Machine-learning estimates, not calculations

formula & symmetry & case & method & result \\
\hline
beta-Si3N4 & P63/m & Y in place of one Si atom paired with an extra, interstitial O atom & ML-HSE06 & energy released by the reaction Y_Si(-1) + O_i(-1) → Y_Si–O_i(-2) 0.21 eV \\
beta-Ga2O3 & - & 1NN complex of one Li atom in an interstitial position with a single Cl atom replacing O & estimated HSE06 & fixed-charge binding energy for Cl_O(+1) + Li_i(+1) → Cl_O–Li_i(+2) -0.35 eV \\
zinc-blende InP & - & Cl_P-La_In pair & surrogate HSE06 & pair binding energy (Cl_P(0) + La_In(0) → Cl_P–La_In(0)) 0.39 eV \\
InGaZnO4 & P2/m & O_Ga-Sn_Ga pair, an ordered alloy & surrogate HSE06 & defect-pair binding energy for O_Ga(+2) + Sn_Ga(+1) → O_Ga–Sn_Ga(+3) -0.59 eV \\
monoclinic ZrO2 & - & P on O's site next to Y on Zr's site & estimated HSE06 & binding energy (positive if they attract) (P_O(+7) + Y_Zr(-1) → P_O–Y_Zr(+6)) 1.62 eV \\
c-Si & - & P_Si-Li_i pair & surrogate HSE06 & binding energy (positive if they attract) (P_Si(+1) + Li_i(+1) → P_Si–Li_i(+2)) -0.55 eV \\
wurtzite AlN & P63mc & Be_Al-Co_i pair & ML-estimated HSE06 & pair binding energy for a Fermi level at the conduction band's bottom 0.22 eV \\
3C-SiC & F-43m & Ge substituting for Si next to In in place of one Si atom & surrogate HSE06 & pair binding energy for a Fermi level at the valence band's top -0.1 eV \\
zinc-blende SiGe & F-43m & F_i-Li_i complex, an ordered alloy & ML-HSE06 & binding energy of the neutral pair 1.69 eV \\
wurtzite GaN & - & nearest-neighbour pair of Cu at a site normally held by Ga and substitutional B on the Ga site & surrogate HSE06 & stabilization energy of the pair in B_Ga(0) + Cu_Ga(-2) → B_Ga–Cu_Ga(-2) 0.16 eV \\
α-Al2O3 & - & interstitial Cu atom paired with the Sn_Al substitutional defect at nearest-neighbour distance & estimated HSE06 & binding energy associated with Sn_Al(+1) + Cu_i(+3) → Sn_Al–Cu_i(+4) -1.39 eV \\
cubic diamond (C) & - & single P atom replacing C as a nearest neighbour of the Li_i defect & surrogate HSE06 & binding energy (positive if they attract) (P_C(0) + Li_i(0) → P_C–Li_i(0)) 2.61 eV \\
periclase (MgO) & - & single Ge atom replacing Mg adjacent to one Sc atom in place of a host Mg atom & surrogate HSE06 & association energy for Ge_Mg(0) + Sc_Mg(+1) → Ge_Mg–Sc_Mg(+1) 0.16 eV \\
quartz (SiO2) & P3221 & antimony at a silicon site paired with a V_O vacancy & ML-estimated HSE06 & binding energy associated with Sb_Si(-1) + v_O(0) → Sb_Si–v_O(-1) 1.78 eV \\
monoclinic HfO2 & - & N_i defect with one Y atom in place of a host Hf atom as its nearest neighbour & ML-HSE06 & reaction energy gain for Y_Hf(-1) + N_i(+1) → Y_Hf–N_i(0) 0.56 eV \\
bixbyite Y2O3 & - & Cl substituting for O adjacent to substitutional Hf on the Y site & surrogate HSE06 & E_B (neutral) 0.74 eV \\
zircon, ZrSiO4 & - & Al on Si's site next to Li on Zr's site & ML-predicted HSE06 & energy released by the reaction Al_Si(-1) + Li_Zr(-1) → Al_Si–Li_Zr(-2) 0.06 eV \\
anatase TiO2 & - & N on O's site next to Sb on Ti's site & ML-predicted HSE06 & binding energy associated with N_O(-1) + Sb_Ti(+1) → N_O–Sb_Ti(0) 0.28 eV \\
zinc-blende ZnS & F-43m & Y_Zn substitutional defect in the first coordination shell of the Hf_Zn substitutional defect & surrogate HSE06 & energy gain upon Hf_Zn(0) + Y_Zn(0) → Hf_Zn–Y_Zn(0) 0.53 eV \\
HfSiO4 & I41/amd & complex of Cu on the Hf site and Si substituting for O & ML-predicted HSE06 & binding energy (positive if they attract) (Fermi level at mid-gap) 3.45 eV \\
cassiterite (SnO2) & - & Mg on the Sn sublattice and S substituting for O on neighbouring sites & ML-estimated HSE06 & fixed-charge binding energy for Mg_Sn(+1) + S_O(+4) → Mg_Sn–S_O(+5) 5.02 eV \\
wurtzite BeO & P63mc & 1NN complex of the Zn_Be substitutional defect with Li substituting for Be & surrogate HSE06 & binding energy (attraction positive) for Li_Be(-1) + Zn_Be(+1) → Li_Be–Zn_Be(0) 0.82 eV \\
CuAu-type InGaAs2 & - & complex of a B atom occupying an In site and interstitial Be, an ordered alloy & surrogate HSE06 & binding energy (positive if they attract) (Fermi level at the valence band's top) 0.24 eV \\
rhombohedral LaAlO3 & R-3c & Sc on Al's site next to a vacancy of O & ML-predicted HSE06 & pair binding energy (Sc_Al(0) + v_O(0) → Sc_Al–v_O(0)) 0.21 eV \\